Machine-learning estimates, not calculations

Task: estimate the ML-predicted HSE06 result for a nearest-neighbor pair of a lithium interstitial and oxygen in place of one germanium atom in germanium.
Answer: binding energy (positive if they attract) (O_Ge(0) + Li_i(+1) → O_Ge–Li_i(+1)) 0.83 eV

Q: What does surrogate HSE06 give for Fe on Al's site next to Sn on Al's site in wurtzite AlN?
A: The reaction energy gain for Fe_Al(-1) + Sn_Al(+1) → Fe_Al–Sn_Al(0) is 0.65 eV.

Q: What does ML-predicted HSE06 give for La on Zr's site next to interstitial C in monoclinic ZrO2 (P21/c)?
A: The binding energy (positive if they attract) (La_Zr(-1) + C_i(+1) → La_Zr–C_i(0)) is 0.59 eV.

Q: What does surrogate HSE06 give for C on N's site next to C on Si's site in β-Si3N4?
A: The defect-pair binding energy for C_N(0) + C_Si(0) → C_N–C_Si(0) is 1.45 eV.

Task: estimate the estimated HSE06 result for Br substituting for Te next to Na in place of one Cd atom in sphalerite-type CdTe.
Answer: charge-neutral pair binding energy 2.25 eV

Task: estimate the ML-predicted HSE06 result for substitutional Ga on the Si sublattice paired with Li on the Si site in alpha-quartz SiO2 (P3221).
Answer: complex binding energy, Ga_Si(-1) + Li_Si(-2) → Ga_Si–Li_Si(-3) -1.11 eV

Q: What does surrogate HSE06 give for S on C's site next to Y on C's site in diamond (C)?
A: The binding energy (positive if they attract) (between neutral defects) is 3.7 eV.

Task: estimate the surrogate HSE06 result for a complex of one Be atom in an interstitial position and one La atom in place of a host Al atom at nearest-neighbour separation in α-Al2O3.
Answer: binding energy (Fermi level at the conduction band's bottom) 0.43 eV

Q: What does ML-estimated HSE06 give for the V_In-Fe_i complex in bixbyite In2O3?
A: The binding energy (positive if they attract) (v_In(-3) + Fe_i(+2) → v_In–Fe_i(-1)) is 4.6 eV.

Task: estimate the surrogate HSE06 result for the 1NN complex of a single La atom replacing Cu with the N interstitial in cuprite Cu2O.
Answer: complex binding energy, La_Cu(+1) + N_i(-1) → La_Cu–N_i(0) 1.24 eV

Task: estimate the ML-predicted HSE06 result for a K interstitial beside Se in place of one O atom in hexagonal La2O3.
Answer: complex binding energy, Se_O(+4) + K_i(+1) → Se_O–K_i(+5) -0.24 eV

Q: What does ML-HSE06 give for a complex of the N_C substitutional defect and a single As atom replacing C at nearest-neighbour separation in 3C-SiC?
A: The binding energy evaluated at mid-gap is -0.41 eV.